Estimates from a network trained on simulations (not simulated directly).

Calculations on the (111) surface plane of NiRuGe2 (No. 123) with ML-RPBE yield a DFT-RPBE adsorption energy E_ads of H of -0.1 eV.
Calculations on the (001) surface of TaReB4 (Pmma) with ML-DFT (r2SCAN) yield a r²SCAN adsorption energy of O of -0.9 eV.
With ML-BEEF-vdW, on RPBE's structures, we obtain for the (210) surface plane of Y4In5AgAu (No. 10) an E_ads(H) from BEEF-vdW of -0.4 eV.
Calculations on the (110) surface plane of Li2ScH3Rh (No. 139) with ML-RPBE yield a DFT-RPBE adsorption energy E_ads of H of -0.3 eV.
Calculations on the (0001) surface plane of Sr2Mg34SnGe (No. 186) with an ML model of the study of adsorption in HSE06 (starting from r2SCAN+rVV10's structures) yield an E_ads(S) from HSE06 of -2.1 eV.
With ML-DFT (r2SCAN), we obtain for the (210) surface of Ga4Co5Rh15 (Fd-3m) a r²SCAN adsorption energy of H of -0.7 eV.
Calculations on the (0001) surface of ZnFeSn2Ir2O9 (R3) with an ML model of the study of adsorption in HSE06 (starting from r2SCAN's structures) yield an E_ads(S) from HSE06 of 0.0 eV.
With ML-DFT (r2SCAN), we obtain for the (001) surface plane of NbPdPt2 (No. 59) an E_ads of NH3 (r2SCAN) of -1.0 eV.
Calculations on the (0001) surface plane of Ta2TiInMo (No. 157) with ML-RPBE yield a DFT-RPBE adsorption energy E_ads of S of -2.8 eV.
With an ML model of the study of adsorption in HSE06+D4 (starting from r2SCAN's structures), we obtain for the (001) surface plane of Sr3Ta2P2Sb4 (No. 139) an E_ads(Cl) from HSE06+D4 of -1.0 eV.
With ML-RPBE, we obtain for the (100) surface of Y2Zr5Li3 (Cmc21) a DFT-RPBE adsorption energy E_ads of O of -3.0 eV.
With an ML model of the study of adsorption in HSE06+D4 (starting from r2SCAN+rVV10's structures), we obtain for the (100) surface plane of Ni6GaO8 (No. 225) a CO adsorption energy (HSE06+D4) of -0.9 eV.
Calculations on the (001) surface plane of ScNiAg3Bi3 (No. 59) with ML-RPBE yield a DFT-RPBE adsorption energy E_ads of N of 1.3 eV.
Calculations on the (112) surface plane of TiZnGa5 (No. 123) with ML-RPBE yield a DFT-RPBE adsorption energy E_ads of H of 0.1 eV.
Calculations on the (103) surface plane of BaMg5Sb2 (No. 71) with ML-RPBE yield a DFT-RPBE adsorption energy E_ads of H of -0.3 eV.
With ML-RPBE, we obtain for the (010) surface plane of CdSn2As2 (No. 7) a DFT-RPBE adsorption energy E_ads of H of 0.2 eV.
With ML-RPBE, we obtain for the (0001) surface plane of Ta2BS (No. 194) a DFT-RPBE adsorption energy E_ads of H of -0.8 eV.
With ML-DFT (r2SCAN), we obtain for the (103) surface plane of Li4CoH6 (No. 128) a r²SCAN adsorption energy of H of -0.1 eV.
Calculations on the (131) surface plane of NiCo5 (No. 65) with an ML model of the study of adsorption in HSE06 (starting from r2SCAN's structures) yield an E_ads(O) from HSE06 of -0.1 eV.
With ML-DFT (r2SCAN), we obtain for the (110) surface of LiIrPbH6 (F-43m) a r²SCAN adsorption energy of C of 4.4 eV.
Calculations on the (211) surface plane of YFe4Ge6 (No. 121) with an ML model of the study of adsorption in HSE06+D4 (starting from r2SCAN+rVV10's structures) yield a CO adsorption energy (HSE06+D4) of -2.2 eV.
With ML-DFT (r2SCAN), we obtain for the (103) surface plane of Sc2AgIn (No. 139) a r²SCAN adsorption energy of H of -1.0 eV.
Calculations on the (0001) surface plane of CdMnWO6 (No. 149) with an ML model of the study of adsorption in HSE06 (starting from r2SCAN's structures) yield an adsorption energy E_ads of H2O calculated with the HSE06 hybrid functional of -0.9 eV.
Calculations on the (100) surface plane of Ti6RuAl (No. 12) with an ML model of the study of adsorption in HSE06+D4 (starting from r2SCAN+rVV10's structures) yield an E_ads(S) from HSE06+D4 of -3.9 eV.